These calculated values have been blurred a little, so none is exact

Compound; Space group; Case; Theory; Remark; Result
HfO2; Pca21; Al_Hf-V_O complex; approximate HSE06; -; location of ε(+1/0) above the valence band edge 4.19 eV
bulk 2H-WS2; -; vacancy of W next to a vacancy of W; approximate HSE06; "v_W–v_W(-2) may not be converged; v_W–v_W(-3) may not be converged"; location of ε(-2/-3) above the valence band edge 1.04 eV
monoclinic ZrO2; -; Ga substituting for Zr paired with a La atom occupying a Zr site; approximate HSE06; "the host may rearrange around Ga_Zr–La_Zr(+1); a lower state of Ga_Zr–La_Zr(+1) may be missing; the host may rearrange around Ga_Zr–La_Zr(0)"; transition level above valence band (+1/0) 0.29 eV
wurtzite GaN; -; one N atom in an interstitial position as a nearest neighbour of Si substituting for Ga; approximate HSE06; -; +2/+1 ionization level above the VBM 1.15 eV
rock-salt MgO; -; Al on Mg's site next to Ti on Mg's site; approximate HSE06; -; +2/+1 thermodynamic level (from VBM) 4.09 eV
wurtzite AlN; -; substitutional Zr on the Al site directly beside substitutional Sc on the Al site; approximate HSE06; -; position of the 0/-1 level above the VBM 4.44 eV
alpha-Al2O3; R-3c; complex of a C_O substitution and a vacant O site; approximate HSE06; -; (0/-1) level measured from the valence band maximum 5.45 eV
silicon; -; extra Cr atom between lattice sites immediately neighbouring the Zn_Si substitutional defect; approximate HSE06; -; transition level above valence band (0/-1) 1.16 eV
Hf0.5Zr0.5O2 in hafnia's polar orthorhombic form, with Hf and Zr in alternate (001) planes; -; La at a Hf site next to a Ta_Hf substitution; approximate HSE06; -; ε(0/-1) above the valence band maximum 5.09 eV
4H-SiC; P63mc; substitutional magnesium on the silicon sublattice beside substitutional germanium on the silicon sublattice; approximate HSE06; -; E(+1/0) − E_VBM 0.57 eV
bulk hexagonal BN; -; beryllium on the boron site paired with magnesium on the boron site; approximate HSE06; "Be_B–Mg_B(-1) has rearranged away from the named sites; Be_B–Mg_B(-2) has rearranged away from the named sites"; thermodynamic -1/-2 level above the valence band 2.58 eV
diamond-cubic Ge; Fd-3m; first-neighbour pair formed by a vacancy left by a missing Ge atom and C on the Ge sublattice; approximate HSE06; at or just beyond a band edge in HSE06; transition level for -3/-4 relative to the VBM 1.06 eV
wurtzite BeO; -; B on Be's site next to a vacancy of Be; approximate HSE06; -; ε(0/-1) above the valence band maximum 1.76 eV
C; Fd-3m; sulfur in place of one carbon atom; approximate HSE06; -; location of ε(+2/+1) above the valence band edge 2.68 eV
zinc-blende ZnS; -; Na_Zn-V_S complex; approximate HSE06; -; transition level above valence band (+1/-1) 2.08 eV
hexagonal La2O3; P-3m1; La vacancy as a nearest neighbour of one Zr atom in place of a host La atom; approximate HSE06; the host may rearrange around Zr_La–v_La(0); ε(0/-2) − E_V 1.3 eV